These calculated values have been blurred a little, so none is exact

monoclinic HfO2, Ti_Hf-N_i pair; approximate HSE06 (remark: Ti_Hf–N_i(+5) may not be converged; Ti_Hf–N_i can rearrange into a lower defect; N_i can rearrange into a lower defect); binding energy at E_F = the host's own trapped hole's level 1.37 eV
θ-Al2O3, complex of N at an O site and Si at an Al site; approximate HSE06; binding energy (positive if they attract) (N_O(-1) + Si_Al(+1) → N_O–Si_Al(0)) 1.1 eV
silicon, aluminum replacing a silicon atom next to substitutional sulfur on the silicon sublattice; approximate HSE06; pair binding energy (Al_Si(-1) + S_Si(+2) → Al_Si–S_Si(+1)) 2.16 eV
β-Ga2O3, Ca occupying one Ga site directly beside In at a site normally held by Ga; approximate HSE06; Fermi-level-dependent binding energy at the host's own trapped hole's level -0.08 eV